Predictions of a model fitted to DFT for materials that may not exist

ML-r2SCAN+U+rVV10 predicts that Ni(AsF$_6$)$_2$ (P$\bar{1}$) has a hole effective mass m$_p$* of 25.3 m₀. ML-r2SCAN meta-GGA gives CaCe$_2$Mg$_4$F$_{18}$ (P2$_1$) a hole effective mass m$_p$* of 18.2 m₀. ML-r2SCAN+rVV10 predicts that Mg$_4$Sb$_4$BrO$_8$F$_3$ (P3m1) has a hole effective mass m$_p$* of 2.22 m₀. ML-r2SCAN+rVV10 gives C3H6BiI2NS2 (P1) a hole effective mass m$_p$* of 2.17 m₀. ML-HSE06 with spin-orbit coupling where it matters, averaged at 300 K predicts that MgTl6Sn2I12 (R-3m) has a HSE06 mean hole effective mass m$_h$* of 0.65 m₀. ML-r2SCAN meta-GGA gives LiP3Se2IClO2 (Amm2) a hole effective mass m$_p$* of 0.55 m₀. ML-r2SCAN+rVV10 gives Bi$_2$S$_2$BrF (Pmm2) a hole effective mass m$_p$* of 0.70 m₀. ML-r2SCAN meta-GGA gives Ba$_7$Ti(BO$_3$)$_6$ (R$\bar{3}$) a hole effective mass m$_p$* of 10.6 m₀. ML-r2SCAN+rVV10 predicts that MgPuBr$_6$ (R$\bar{3}$) has a hole effective mass m$_p$* of 3.11 m₀. ML-r2SCAN+rVV10 predicts that C$_4$H$_8$Cl$_2$ZnS$_2$O$_4$ (C2/c) has a hole effective mass m$_p$* of 8.9 m₀. ML-r2SCAN+rVV10 gives cadmium germanium diarsenide (CdGeAs$_2$) (I$\bar{4}$2d) a hole effective mass m$_p$* of 0.272 m₀. ML-r2SCAN+rVV10 predicts that Zr$_3$AgSn$_3$Hg$_2$BSe$_{13}$ (P$\bar{1}$) has a hole effective mass m$_p$* of 1.05 m₀. ML-r2SCAN meta-GGA gives PbTcO$_4$Cl (Pmn2$_1$) a hole effective mass m$_p$* of 2.56 m₀. ML-r2SCAN+U+rVV10 predicts that TlCoRhCl6 (C2) has a hole effective mass m$_p$* of 2.83 m₀. ML-r2SCAN meta-GGA gives LiHg$_2$SbO$_4$ (Pbam) a hole effective mass m$_p$* of 1.16 m₀. ML-r2SCAN+rVV10 gives C$_{14}$H$_{14}$Cl$_2$N$_2$O$_4$ (P$\bar{1}$) a hole effective mass m$_p$* of 7.5 m₀. ML-r2SCAN+rVV10 predicts that K3Na3P2Se4 (P1) has a hole effective mass m$_p$* of 3.20 m₀. ML-r2SCAN meta-GGA gives Ta$_2$N$_3$F (P2$_1$) a hole effective mass m$_p$* of 1.32 m₀. ML-r2SCAN meta-GGA predicts that MgSc$_3$GeN$_5$ (R3m) has a hole effective mass m$_p$* of 1.04 m₀. ML-r2SCAN meta-GGA predicts that lanthanum tungsten nitride (LaWN$_3$) (C2/c) has a hole effective mass m$_p$* of 2.06 m₀. ML-r2SCAN+rVV10 predicts that TlSbCdCl6 (P-31c) has a hole effective mass m$_p$* of 1.55 m₀. ML-r2SCAN+rVV10 predicts that Ni$_2$GaAlS$_5$ (P$\bar{3}$m1) has a hole effective mass m$_p$* of 1.83 m₀. ML-r2SCAN+U+rVV10 gives Rb$_3$Cr$_2$I$_9$ (Pm) a hole effective mass m$_p$* of 1.32 m₀. ML-HSE06 with spin-orbit coupling where it matters, averaged at 300 K, over all directions predicts that ordered K$_{0.5}$Na$_{0.5}$InTe$_2$ (P1) has a HSE06 mean hole effective mass m$_h$* of 0.71 m₀. ML-r2SCAN+rVV10, averaged at 300 K gives calcium bromide chloride (CaBrCl) (Cmcm) a direction-averaged hole mass of 1.56 m₀. ML-r2SCAN+rVV10 gives YU$_4$Ga$_7$Se$_3$S$_{21}$ (P4$_2$/m) a hole effective mass m$_p$* of 4.9 m₀. ML-r2SCAN+rVV10 predicts that Li2AgSbSe4 (I-4) has a hole effective mass m$_p$* of 1.14 m₀. ML-r2SCAN+U gives SrMg2CoO4 (Pmc21) a hole effective mass m$_p$* of 10.3 m₀. ML-r2SCAN meta-GGA gives Na2BaB2O5 (C2/c) a hole effective mass m$_p$* of 4.5 m₀. ML-r2SCAN+rVV10 gives Ga10H8N2Se (P-1) a hole effective mass m$_p$* of 1.29 m₀. ML-r2SCAN meta-GGA predicts that YAgU2O8 (P-1) has a hole effective mass m$_p$* of 3.3 m₀. ML-r2SCAN meta-GGA gives CsSmMgO3 (Cmcm) a hole effective mass m$_p$* of 3.3 m₀.